Machine-learning estimates, not calculations

- alpha-Al2O3 (space group R-3c), W on Al's site next to Zn on Al's site: surrogate HSE06 (remark: shallow levels aren't counted) -2/-3 thermodynamic level (from VBM) 7.71 eV
- 4H-silicon carbide, silicon-site titanium adjacent to silicon-site vanadium: ML-HSE06 hybrid DFT (remark: shallow levels aren't counted) (+1/0) thermodynamic transition level above the valence band edge 1.06 eV
- monoclinic HfO2 (space group P21/c), beryllium replacing a hafnium atom paired with strontium at a hafnium site: ML-estimated HSE06 (remark: shallow levels aren't counted) -1/-2 level, VBM-referenced 1.36 eV
- monoclinic ZrO2, substitutional S on the O sublattice next to Sr substituting for Zr: ML-predicted HSE06 binding energy (positive if they attract) (Fermi level at the host's own trapped hole's level) 0.91 eV